Machine-learning estimates, not calculations

Formula  Theory  Remark  Work of separation [J/m²]
cubic TiW(100) [bcc (100)]/cubic HfPdSn(100)  surrogate r2SCAN+rVV10  this method failed a lab check: work of separation  3.12
La(001) on SrMoO4(001) (scheelite structure)  surrogate r2SCAN+rVV10  this method failed a lab check: a work of adhesion's change between two substrates  1.36
cubic NiAl(110)/cubic SrTiO₃(110)  surrogate r2SCAN+rVV10  this method failed a lab check: work of separation  1.28
rock salt-type BaO(110)/Pb(111) interface  surrogate r2SCAN+rVV10  this method failed a lab check: a work of adhesion's change between two substrates  0.84
hexagonal Ti₂GaN(0001)/cubic PdCu₃(111)  surrogate r2SCAN+rVV10  -  4.5
monoclinic ZrTe₃(10-1)/cubic Rb₂PtCl₆(110)  surrogate r2SCAN+rVV10  this method failed a lab check: work of separation  0.22
Fm-3m KH(100) on I-4 ZnAl2Se4(001)  surrogate r2SCAN+rVV10  -  0.81
cubic NbO(100)/tetragonal In(101)  surrogate r2SCAN+rVV10  -  2.28